Estimated by a model fitted to DFT

[surrogate HSE06] 4H-SiC (space group P63mc), Sc on C's site next to vanadium (V, which isn't a vacancy) on Si's site (remark: shallow levels aren't counted): transition level ε(−/2−) measured from the VBM = 2.93 eV
[estimated HSE06] B4 ZnO, first-neighbour pair formed by the Mo-on-Zn substitution and one In atom in place of a host Zn atom: E_B (neutral) = -0.18 eV